Machine-learning estimates, not calculations

Crystal	Symmetry	System	Functional	Result
Ge-I	-	extra, interstitial O atom beside an extra, interstitial C atom	surrogate HSE06	energy released by the reaction C_i(+1) + O_i(0) → C_i–O_i(+1) 1.19 eV
bulk hexagonal BN	-	K_i defect and the F interstitial side by side	estimated HSE06	binding energy at E_F = mid-gap 1.82 eV
corundum (Al2O3)	-	calcium atom occupying an aluminum lattice site adjacent to vanadium at an interstitial site	ML-predicted HSE06	E_bind for EF = Ev + Eg/2 (energy released on pairing) 1.16 eV
wurtzite ZnO	-	complex of substitutional F on the O sublattice and Se in place of one O atom	ML-predicted HSE06	binding energy (positive if they attract) (between neutral defects) 0.08 eV
hexagonal La2O3	-	complex of the Sr-on-La substitution and the Ag-on-La substitution at nearest-neighbour separation	ML-estimated HSE06	binding energy of the complex formed via Ag_La(-2) + Sr_La(-1) → Ag_La–Sr_La(-3) -0.09 eV
monoclinic HfO2	P21/c	Fe replacing a Hf atom next to In replacing a Hf atom	ML-HSE06	defect-pair binding energy for Fe_Hf(+1) + In_Hf(0) → Fe_Hf–In_Hf(+1) 0.36 eV
zinc-blende GaAs	-	Se_As-Be_i pair	ML-estimated HSE06	binding energy (positive if they attract) (Fermi level at mid-gap) -0.43 eV
wurtzite AlN	P63mc	single O interstitial in the first coordination shell of B at a site normally held by Al	estimated HSE06	binding energy of the +2 complex 1.07 eV
diamond cubic Si	Fd-3m	cobalt interstitial beside substitutional arsenic on the silicon sublattice	ML-predicted HSE06	stabilization energy of the pair in As_Si(+1) + Co_i(0) + e⁻ → As_Si–Co_i(0) 0.22 eV
cubic InP	F-43m	nearest-neighbor pair of interstitial Li and Cu in place of one In atom	ML-estimated HSE06	complex binding energy for total charge -1 0.93 eV
3C-SiC	-	nearest-neighbour configuration of a vacancy on the C sublattice and Pt on the Si sublattice	surrogate HSE06	association energy for Pt_Si(-1) + v_C(0) → Pt_Si–v_C(-1) 3.42 eV
diamond	-	O substituting for C in the first coordination shell of N at an interstitial site	surrogate HSE06	stabilization energy of the pair in O_C(0) + N_i(-1) → O_C–N_i(-1) 3.84 eV
InGaZnO4	P2/m	complex of one Ba atom in place of a host Ga atom and La at a site normally held by Zn at nearest-neighbour separation, an ordered alloy	ML-predicted HSE06	binding energy for all-neutral constituents 2.33 eV
zinc-blende BAs	-	P at a site normally held by As with a single Si atom replacing B as its nearest neighbour	ML-estimated HSE06	binding energy of the pair in charge state +1 0.08 eV
cuprite Cu2O	-	Na on Cu's site next to Ta on Cu's site	surrogate HSE06	binding energy for Na_Cu(0) + Ta_Cu(0) → Na_Cu–Ta_Cu(0) 0.17 eV
rhombohedral LaAlO3	R-3c	Cl on O's site next to Sr on La's site	ML-predicted HSE06	binding energy evaluated at mid-gap 0.3 eV
monoclinic ZrO2	P21/c	Mn substituting for Zr directly beside Ga on the O sublattice	estimated HSE06	energy lowering upon pairing, Ga_O(+1) + Mn_Zr(-2) → Ga_O–Mn_Zr(-1) 1.91 eV
bixbyite Y2O3	-	nearest-neighbor pair of an extra, interstitial Ni atom and an extra, interstitial H atom	estimated HSE06	energy gain upon H_i(+1) + Ni_i(0) → H_i–Ni_i(+1) 0.3 eV
Hf0.5Zr0.5O2 in hafnia's polar orthorhombic form, with Hf and Zr in alternate (001) planes	-	complex of N on the O sublattice and one Li atom in place of a host Zr atom at nearest-neighbour separation	ML-predicted HSE06	energy released by the reaction Li_Zr(-3) + N_O(-1) → Li_Zr–N_O(-4) -0.79 eV
α-quartz GeO2	-	Hf_Ge-Ti_Ge complex	ML-estimated HSE06	binding energy (positive if they attract) (between neutral defects) 0.05 eV
orthorhombic Si2N2O	-	Ge at a site normally held by Si as a nearest neighbour of one F atom in place of a host O atom	ML-predicted HSE06	binding energy (positive if they attract) (between neutral defects) 1.25 eV
zinc-blende GaSb	F-43m	nearest-neighbor pair of interstitial Cl and Si at a Ga site	ML-HSE06	binding energy (positive if they attract) (Si_Ga(+1) + Cl_i(-1) → Si_Ga–Cl_i(0)) 0.45 eV
2H-WSe2	P63/mmc	Ti_W-F_i pair	surrogate HSE06	Fermi-level-dependent binding energy at the conduction band's bottom -0.66 eV
β-Ga2O3	-	Be on Ga's site next to P on O's site	ML-predicted HSE06	binding energy (positive if they attract) (between neutral defects) 2.17 eV